Neural-network predictions for real and hypothetical materials

At the ML-DFT-r2SCAN level, TlZrF7 in P21/c, no. 14 shows a valence-band density-of-states effective mass of 17.8 mₑ.